Estimates, from a fitted model

For each compound: ML-estimated melting temperature T_m [kelvin]; ML-estimated coefficient of thermal conductivity [W/(m K)]
Hg8W3: 1031 15
Ni0.9Cu0.1O1.968 (P42/mnm, tetragonal): 1284 16
RbNaO: 960 1.7
LuVBi2O7: 1403 1.5
AgBiS1.53Se0.47: 1019 0.34
Co5Sn3: 1333 12
Zr3V: 1601 11
CeSn2Ge2: 1153 19